Estimated by a model fitted to DFT

bixbyite indium sesquioxide, substitutional P impurity at the In site complexed with a substitutional Ge impurity at the In site / ML-predicted hybrid DFT (HSE06) (remark: shallow levels aren't counted) / (3+/1+) level relative to the valence band maximum: 2.32 eV
wurtzite zinc(II) oxide (space group P6₃mc), C interstitial complexed with a substitutional Ga impurity at the Zn site / ML-hybrid DFT (HSE06) (remark: shallow levels aren't counted) / (3+/2+) level relative to the valence band maximum: 0.53 eV
alpha-gallium(III) nitride, substitutional Y impurity at the Ga site complexed with a substitutional Nb impurity at the Ga site / ML-estimated hybrid DFT (HSE06) (remark: shallow levels aren't counted) / (2+/1+) level relative to the valence band maximum: 2.1 eV
beta-gallia (space group C2/m), Cr interstitial complexed with a substitutional W impurity at the Ga site / surrogate hybrid DFT (HSE06) (remark: shallow levels aren't counted) / (3+/2+) level relative to the valence band maximum: 2.27 eV
zinc-blende InP (space group F-43m), O on P's site next to interstitial Mn / ML-hybrid DFT (HSE06) (remark: shallow levels aren't counted) / (1+/0) level relative to the valence band maximum: 0.9 eV
4H-carborundum (space group P6₃mc), vacancy on the C sublattice complexed with a substitutional As impurity at the C site / ML-hybrid DFT (HSE06) (remark: shallow levels aren't counted) / (3+/2+) level relative to the valence band maximum: 1.08 eV
rutile GeO2 (space group P42/mnm), N on O's site next to interstitial C / estimated hybrid DFT (HSE06) (remark: shallow levels aren't counted) / (1+/0) level relative to the valence band maximum: 3.12 eV
α-quartz silicon dioxide, substitutional Nb impurity at the Si site complexed with a substitutional N impurity at the O site / ML-estimated hybrid DFT (HSE06) (remark: shallow levels aren't counted) / (2+/1+) level relative to the valence band maximum: 0.05 eV
α-aluminium oxide (space group R-3c), Al self-interstitial complexed with the Al self-interstitial / ML-predicted hybrid DFT (HSE06) (remark: shallow levels aren't counted) / (3+/2+) level relative to the valence band maximum: 5.3 eV
rutile stannic oxide, substitutional Si impurity at the Sn site complexed with a substitutional Nb impurity at the Sn site / ML-estimated hybrid DFT (HSE06) (remark: shallow levels aren't counted) / (2+/1+) level relative to the valence band maximum: 0.22 eV
baddeleyite (zirconium oxide), substitutional S impurity at the O site complexed with a substitutional Nb impurity at the Zr site / ML-predicted hybrid DFT (HSE06) (remark: shallow levels aren't counted) / (0/1-) level relative to the valence band maximum: 4.28 eV
β-trisilicon tetranitride, substitutional Nb impurity at the Si site complexed with a substitutional Br impurity at the N site / ML-hybrid DFT (HSE06) (remark: shallow levels aren't counted) / (3+/2+) level relative to the valence band maximum: 1.61 eV
cubic Sc2O3 (space group Ia-3), Cl on O's site next to N on O's site / ML-predicted hybrid DFT (HSE06) (remark: shallow levels aren't counted) / (1+/0) level relative to the valence band maximum: 2.01 eV
hafnium orthosilicate (space group I4₁/amd), N interstitial complexed with the H interstitial / estimated hybrid DFT (HSE06) (remark: shallow levels aren't counted) / (4+/3+) level relative to the valence band maximum: 0.58 eV
rutile titania (space group P4₂/mnm), substitutional Nb impurity at the Ti site complexed with a substitutional La impurity at the Ti site / surrogate hybrid DFT (HSE06) (remark: shallow levels aren't counted) / (2+/1+) level relative to the valence band maximum: 0.35 eV
cubic calcium difluoride, substitutional Si impurity at the Ca site complexed with a substitutional B impurity at the Ca site / ML-predicted hybrid DFT (HSE06) (remark: shallow levels aren't counted) / (1-/2-) level relative to the valence band maximum: 8.74 eV